ML-r2SCAN+rVV10 predicts that K (110) in contact with VN (001) (rock salt structure) (remark: this method failed a lab check) has a W_sep of 0.68 J m⁻².
ML-r2SCAN+rVV10 with HSE06 band edges predicts that Fm-3m Mg2Ge(111) on R-3m BaTiF6(10-10) has a valence-band offset (Mg2Ge minus BaTiF6) of 6.07 eV.